# Output of a DFT surrogate (not simulated directly)

[ML-HSE06] RaPdCl5 in Immm: estimated band-gap energy = 0.54 eV
[ML-r2SCAN on a learned potential's paths] ScGaO3 in R-3c, #167, O diffusion via vacancies, ion charge: -2, path: the easiest: barrier height for migration = 0.84 eV
[ML-r2SCAN+rVV10] N16H12F2O2 in P-1, #2: heat of formation = -0.28 eV atom⁻¹
[ML-r²SCAN] LaAu3Ga4 in P4/mmm: bulk modulus B0 = 97 GPa
[ML-r²SCAN] HfOs on amorphous ZrO2 with 4.5 O/nm² between them (remark: a learned potential made the glass): unrelaxed work of separation = 4.42 J m⁻²
[ML-r2SCAN with HSE06's shift] amorphous La82Nb18 oxide (remark: a learned potential made the glass; this method failed a lab check): estimated Tauc optical gap = 4.64 eV
[ML-r2SCAN+rVV10 with HSE06 band edges] Al(100) (Fm-3m) contact to AlP(110) (F-43m) (remark: this method failed a lab check): electron Schottky barrier = 0.61 eV
[an ML model of the study of a defect (r2SCAN, against HSE06's band edges)] CdZn3Se4 in P-43m, #215, N_i center (remark: further charges may be stable): ΔEf of the defect at midgap under optimal growth conditions for its formation = 4.32 eV